A fitted model's guesses for known or invented materials:

BaO<sub>4</sub>SiSr in P-3m1 by ML-r2SCANh -> static relative permittivity 15